Estimates, from a fitted model

The ML-estimated C_11 of SrLiF3 has a value of 110 GPa.
The ML-estimated C_11 of Al0.8Ga0.2AgS2 has a value of 74 GPa.